Machine-learning estimates, not calculations

We ran ML-r²SCAN+rVV10 on Ag3AsSe3(11-20) [R3c] deposited on Ba2ZnBi2(011) [Ibam] and found that its work per unit area to separate the interface into two free surfaces is 1.08 J m-2. When Pd(111) [Fm-3m] deposited on LaCd(111) [Pm-3m] is calculated with ML-r²SCAN+rVV10, the work per unit area to separate the interface into two free surfaces is 3.71 J m-2. We ran ML-r²SCAN+rVV10 on Cu(100) [Fm-3m] deposited on Ge4As2Te7(0001) [R-3m] (remark: this method failed a lab check: work of separation) and found that its work per unit area to separate the interface into two free surfaces is 1.28 J m-2. We ran ML-r²SCAN+rVV10 on SrGa4(112) [I4/mmm] deposited on PtSn2(110) [Fm-3m] and found that its work per unit area to separate the interface into two free surfaces is 1.28 J m-2. We ran ML-r²SCAN+rVV10 on Pt2Te3(0001) [R-3m] deposited on K2S(111) [Fm-3m] (remark: this method failed a lab check: work of separation) and found that its work per unit area to separate the interface into two free surfaces is 0.25 J m-2. We ran ML-r²SCAN+rVV10 on R3m InSe(0001) on P-3m1 MgI2(0001) and found that its work per unit area to separate the interface into two free surfaces is 0.22 J m-2. We ran ML-r²SCAN+rVV10 on YGa2(10-11) [P6/mmm] deposited on ZrNi3(10-10) [P63/mmc] and found that its work per unit area to separate the interface into two free surfaces is 3.28 J m-2. We ran ML-r²SCAN+rVV10 on Pm-3m VRh3(111) on Fd-3m Si(100) (remark: this method failed a lab check: work of separation) and found that its work per unit area to separate the interface into two free surfaces is 3.6 J m-2. We ran ML-r²SCAN+rVV10 on Fm-3m TiN(100) on P63/mmc PtSn(10-11) and found that its work per unit area to separate the interface into two free surfaces is 2.03 J m-2. When TbN(100) [Fm-3m] deposited on ZnS(100) [F-43m] is calculated with ML-r²SCAN+rVV10, the work per unit area to separate the interface into two free surfaces is 1.12 J m-2. When Pt(111) on ZnF2(110) (rutile structure) is calculated with ML-r²SCAN+rVV10 (remark: this method failed a lab check: a work of adhesion's change between two substrates), the reversible work per unit area to separate the interface into two free surfaces is 0.64 J m-2. When R-3c LaAlO3(11-20) on Pnma NdRhO3(100) is calculated with ML-r²SCAN+rVV10, the work per unit area to separate the interface into two free surfaces is 3.51 J m-2. We ran ML-r²SCAN+rVV10 on Sn(100) on La2SiO5(100) (X1 oxyorthosilicate structure) (remark: this method failed a lab check: a work of adhesion's change between two substrates) and found that its reversible work per unit area to separate the interface into two free surfaces is 0.67 J m-2. We ran ML-r²SCAN+rVV10 on Fm-3m Th(100) on Pm-3m TmIn3(110) and found that its work per unit area to separate the interface into two free surfaces is 2.21 J m-2. We ran ML-r²SCAN+rVV10 on I4/mcm Mo5Si3(110) on Fm-3m NaCl(110) (remark: this method failed a lab check: work of separation) and found that its work per unit area to separate the interface into two free surfaces is 0.68 J m-2. When Cu(110) [Fm-3m] deposited on SiO2(101) [I-42d] is calculated with ML-r²SCAN+rVV10 (remark: this method failed a lab check: work of separation), the work per unit area to separate the interface into two free surfaces is 1.72 J m-2. When R-3m RbDyO2(10-14) on P-3m1 Nd2O3(0001) is calculated with ML-r²SCAN+rVV10, the work per unit area to separate the interface into two free surfaces is 1.09 J m-2. We ran ML-r²SCAN+rVV10 on LaRu2(111) [Fd-3m] deposited on Ta(111) [Im-3m] and found that its work per unit area to separate the interface into two free surfaces is 3.88 J m-2. We ran ML-r²SCAN+rVV10 on Pm-3m TiRu(111) on R-3 BiI3(0001) (remark: this method failed a lab check: work of separation) and found that its work per unit area to separate the interface into two free surfaces is 1.44 J m-2. We ran ML-r²SCAN+rVV10 on Y3GaO6(110) [Cmc21] deposited on SrMg2N2(10-11) [P-3m1] and found that its work per unit area to separate the interface into two free surfaces is 1.25 J m-2. When Fm-3m Ni(111) on Fm-3m BaF2(111) is calculated with ML-r²SCAN+rVV10 (remark: this method failed a lab check: work of separation), the work per unit area to separate the interface into two free surfaces is 0.63 J m-2. When NbRh3(111) [Pm-3m] deposited on ScRh3(100) [Pm-3m] is calculated with ML-r²SCAN+rVV10, the work per unit area to separate the interface into two free surfaces is 4.63 J m-2. We ran ML-r²SCAN+rVV10 on Co2MnAl(110) [Fm-3m] deposited on CaSnO3(10-14) [R-3] (remark: this method failed a lab check: work of separation) and found that its work per unit area to separate the interface into two free surfaces is 2.07 J m-2. We ran ML-r²SCAN+rVV10 on YB2(10-11) [P6/mmm] deposited on BaAgSb(0001) [P63/mmc] (remark: this method failed a lab check: work of separation) and found that its work per unit area to separate the interface into two free surfaces is 0.71 J m-2.